Formula  Space group  Case  Method  Lattice thermal conductivity without isotope scattering [W m⁻¹ K⁻¹]
PbBi2Ta2O9 (lead bismuth tantalum oxide)  #36  temperature: 300 K  ML-r2SCAN  1.25